Machine-learning estimates, not calculations

With ML-estimated r2SCAN+rVV10, we obtain for Ni$_3$Sn$_4$(20$\bar{1}$) deposited on SmSI(0001) (remark: this method failed a lab check: work of separation) a separation work of 0.38 J m⁻².